Properties predicted by machine learning (not calculations).

[ML-HSE06+SOC] CdSe/Hg0.1875Cd0.8125Se on ZnTe(001) (remark: this method failed a lab check): electron barrier from the first layer into the second = -0.25 eV
[ML-HSE06+SOC] GaSb0.375As0.625/Al0.0625In0.9375As heterostructure, pseudomorphic on InP(001) (remark: this method failed a lab check): electron barrier from the first layer into the second = -0.44 eV
[ML-HSE06+SOC] In0.1875Al0.8125As0.875Sb0.125/In0.4375Al0.5625As on In0.75Al0.25P(001) (remark: this method failed a lab check): electron barrier from the first layer into the second = -0.18 eV
[ML-HSE06+SOC] In0.8125Al0.1875As/In0.75Al0.25P on InAs(001) (remark: this method failed a lab check): electron barrier from the first layer into the second = 0.51 eV